Values estimated by a neural network for possibly hypothetical materials (not simulated directly):

Within ML-r²SCAN+D3, amorphous As₀.₃₂Se₀.₂₈S₀.₁₉Sb₀.₁₁Ge₀.₁ (remark: a learned potential made the glass) is found to have an estimated gap without tail states of 1.65 eV.
a solid solution of palladium in tungsten at a temperature of 600 K was studied in ML-r2SCAN, where its free energy of segregation to grain boundaries equals -1.51 eV.
Within ML-r²SCAN+U, Mn2HfV2O6 [Pnma] is found to have a bulk modulus of 162 GPa.
monoclinic strontium tellurite (SrTeO₃) [P2₁/m] was studied in ML-r2SCAN, where its electronic permittivity equals 3.70.